{"formula": "Sc4RhCu2Zn", "sg": "R-3m", "xc": "ML-r2SCAN meta-GGA", "C11 [GPa]": 167}
{"formula": "Co6Si4Ti", "sg": "P-6m2", "xc": "ML-r2SCAN meta-GGA", "C11 [GPa]": 369}
{"formula": "Ni4Pd4Pt", "sg": "I4/mmm", "xc": "ML-r2SCAN meta-GGA", "C11 [GPa]": 313}
{"formula": "Cu8Pd", "sg": "I4/mmm", "xc": "ML-r2SCAN meta-GGA", "C11 [GPa]": 266}
{"formula": "As5FeO12", "sg": "P1", "xc": "ML-r²SCAN+U", "C11 [GPa]": 90}
{"formula": "AgCoNiPtScSr4", "sg": "P3m1", "xc": "ML-r2SCAN meta-GGA", "C11 [GPa]": 58}
{"formula": "La3MgZn8", "sg": "R3m", "xc": "ML-r2SCAN meta-GGA", "C11 [GPa]": 94}
{"formula": "AuNi2Zn6", "sg": "P-62m", "xc": "ML-r2SCAN meta-GGA", "C11 [GPa]": 201}
{"formula": "BaO7S2", "sg": "P-1", "xc": "ML-r2SCAN meta-GGA", "C11 [GPa]": 37}
{"formula": "Ba2O6WZr", "sg": "Pmma", "xc": "ML-r2SCAN meta-GGA", "C11 [GPa]": 308}
{"formula": "H12IrMgNaY2", "sg": "R3m", "xc": "ML-r2SCAN meta-GGA", "C11 [GPa]": 109}
{"formula": "La2ZnGa7", "sg": "P-4m2", "xc": "ML-r2SCAN meta-GGA", "C11 [GPa]": 109}
{"formula": "Al7La2Pd", "sg": "P4mm", "xc": "ML-r2SCAN meta-GGA", "C11 [GPa]": 139}
{"formula": "Ga2NbPt", "sg": "P4/mmm", "xc": "ML-r2SCAN meta-GGA", "C11 [GPa]": 240}
{"formula": "AgLaO7Ta2", "sg": "C2", "xc": "ML-r2SCAN meta-GGA", "C11 [GPa]": 229}
{"formula": "AsF10Ta", "sg": "P-1", "xc": "ML-r²SCAN+rVV10", "C11 [GPa]": 35}
{"formula": "AlCl5Cs2O", "sg": "Cmcm", "xc": "ML-r²SCAN+rVV10", "C11 [GPa]": 30}
{"formula": "Ba4Br4Ge", "sg": "C2/m", "xc": "ML-r²SCAN+rVV10", "C11 [GPa]": 34}
{"formula": "La5Mg4Ga4", "sg": "I4/m", "xc": "ML-r2SCAN meta-GGA", "C11 [GPa]": 72}
{"formula": "In8La2Pd", "sg": "P4/mmm", "xc": "ML-r2SCAN meta-GGA", "C11 [GPa]": 107}
{"formula": "NiP2Rh2", "sg": "P3221", "xc": "ML-r2SCAN meta-GGA", "C11 [GPa]": 288}
{"formula": "TiAgAu4Ga2", "sg": "R-3m", "xc": "ML-r2SCAN meta-GGA", "C11 [GPa]": 171}
{"formula": "CuInSnSe4", "sg": "I-4", "xc": "ML-r²SCAN+rVV10 and r²SCAN", "C11 [GPa]": 54}
{"formula": "Au3Bi4Gd3", "sg": "I-43d", "xc": "ML-r²SCAN+rVV10", "C11 [GPa]": 133}